ML estimates for known or invented materials (not first-principles results).

ML-r²SCAN+rVV10 run on Pd5CuIn6 (P-3), (0001) surface finished: work function Φ = 4.44 eV